Learned estimates of DFT results for real and hypothetical materials (not calculations).

Q: What does ML-r²SCAN+rVV10 and r²SCAN give for KGdS2 (P3_121)?
A: The m* (hole polaron) is 2.83 m_e.

Task: estimate the ML-r²SCAN+rVV10 and r²SCAN result for Fr6Cu3SbPd9S15 (Fmmm).
Answer: m* (hole polaron) 3.54 m_e

Q: What does ML-r²SCAN give for Mg8TeSe7 (P-3)?
A: The m* (hole polaron) is 1.84 m_e.

Q: What does ML-r²SCAN+rVV10 and r²SCAN give for Ba3AlS4Cl (Pnma)?
A: The m* (hole polaron) is 3.67 m_e.

Q: What does ML-r²SCAN+rVV10 and r²SCAN give for Rb2O (rubidium oxide) (R-3m)?
A: The m* (hole polaron) is 13.8 m_e.

Q: What does ML-r²SCAN give for KIO3 (potassium iodate) (R3m)?
A: The m* (hole polaron) is 2.08 m_e.

Q: What does ML-r²SCAN+rVV10 and r²SCAN give for Ca2TeS (R3m)?
A: The m* (hole polaron) is 1.47 m_e.

Task: estimate the ML-r²SCAN result for SrLa2Te4 (I-42d).
Answer: m* (hole polaron) 0.83 m_e